1. Al2Se2O (Imm2, No. 44), temperature: 300 K: ML-r²SCAN+rVV10 lattice thermal conductivity at a crystallite size of 100 nm 7.4 W/m·K
2. Ag5LaRa2S6 (C2/m, No. 12), temperature: 300 K: ML-r²SCAN lattice thermal conductivity at a crystallite size of 100 nm 0.56 W/m·K
3. Bi2Cd2MgRb2N2 (R3, No. 146), temperature: 300 K: ML-r²SCAN lattice thermal conductivity at a crystallite size of 100 nm 0.82 W/m·K
4. Ba4Se3Te (R-3m, No. 166), temperature: 300 K: ML-r²SCAN+rVV10 lattice thermal conductivity at a crystallite size of 100 nm 3.70 W/m·K
5. La2GeTiO6 (P21/c), at 300 K: ML-r²SCAN lattice thermal conductivity at a crystallite size of 100 nm 2.08 W/m·K
6. NpY2Ba3Te2S7 (Cm, No. 8), temperature: 300 K: ML-r²SCAN+rVV10 lattice thermal conductivity at a crystallite size of 100 nm 1.18 W/m·K
7. Li4TaNb3O12 (P-1), at 300 K: ML-r²SCAN lattice thermal conductivity at a crystallite size of 100 nm 2.96 W/m·K
8. Ta7O19B (Pm, No. 6), temperature: 300 K: ML-r²SCAN lattice thermal conductivity at a crystallite size of 100 nm 2.66 W/m·K
9. LiCsTe (P4/nmm, No. 129), temperature: 300 K: ML-r²SCAN+rVV10 lattice thermal conductivity at a crystallite size of 100 nm 1.31 W/m·K
10. Ga2In2SrCaO8 (Pm, No. 6), temperature: 300 K: ML-r²SCAN lattice thermal conductivity at a crystallite size of 100 nm 2.61 W/m·K
11. CoFeInSeO7 (P312, No. 149), temperature: 300 K: ML-r²SCAN+U lattice thermal conductivity at a crystallite size of 100 nm 6.6 W/m·K
12. Ba2NiSe3O9 (P-1, No. 2), temperature: 300 K: ML-r²SCAN+U lattice thermal conductivity at a crystallite size of 100 nm 1.01 W/m·K
13. HfCuTlSe3 (Cmcm, No. 63), temperature: 300 K: ML-r²SCAN lattice thermal conductivity at a crystallite size of 100 nm 0.90 W/m·K
14. Al3LiGeSb2 (Imm2, No. 44), temperature: 300 K: ML-r²SCAN lattice thermal conductivity at a crystallite size of 100 nm 5.5 W/m·K
15. Ni2MgTeS6 (P21/c, No. 14), temperature: 300 K: ML-r²SCAN+U lattice thermal conductivity at a crystallite size of 100 nm 2.26 W/m·K
16. FeRb2F5 (Pnma, No. 62), temperature: 300 K: ML-r²SCAN+U lattice thermal conductivity at a crystallite size of 100 nm 0.83 W/m·K